Formula, Method, Remark, low-frequency dielectric constant
Si0.06B0.11C0.83 glass (density 3.424 g/cm³), ML-r2SCAN, a learned potential made the glass, 11.9
Si0.12B0.52C0.28N0.08 glass (density 2.921 g/cm³), ML-r2SCAN, a learned potential made the glass, 14.9